Estimates, from a fitted model

For each compound: ML-estimated elastic constant C33 [gigapascals]; ML-estimated rigidity modulus [GPa]; ML-estimated incompressibility [GPa]
Te3Rh: 140, 49.7, 82
EuGe2Ru2: 140, 54, 92
SrRu2Ge2: 110, 52, 82
F2: 11, 3.52, 4.01
Ga0.9Al0.1Se (R3m): 42, 19.5, 35.2
MgNiF4: 180, 49.7, 102
SbF5: 57, 14.5, 14.2
CdSn3I3Cl5: 27, 9.2, 20.8